# Surrogate-model predictions for possibly hypothetical materials

Q: What does ML-r2SCAN meta-GGA give for RbTlBiF6 (space group No. 14)?
A: The density is 6.43 g/cm³.

Q: What does ML-r2SCAN meta-GGA give for Ba10SrCa6 (space group No. 12)?
A: The ε2^inter(1 eV) is 24.5.

Task: estimate the ML-r2SCAN meta-GGA result for Zr2PdSi2 (space group C2/m).
Answer: modulus of hydrostatic compression 159 GPa

Task: estimate the ML-r2SCAN meta-GGA result for TaSi3B3Pd12Ru2 (space group No. 10).
Answer: absorption cross section per unit volume of a small sphere in water from 400 to 700 nm 14.7 μm²/μm³

Q: What does ML-r2SCAN meta-GGA give for Ba4ZnGeTa2O12 (space group No. 123)?
A: The effective mass of electrons in the (001) plane is 0.53 mₑ.

Task: estimate the ML-r2SCAN meta-GGA result for Zn4Rh5Ge (space group No. 123).
Answer: largest principal value of ωp 5.69 eV

Task: estimate the ML-r2SCAN meta-GGA result for MnAlBe2Se6 (space group No. 162).
Answer: smallest principal plasma frequency 1.69 eV

Q: What does ML-r2SCAN+rVV10 give for PdSe2 (palladium diselenide) (space group No. 220)?
A: The ε2^inter(1.25 eV) is 21.2.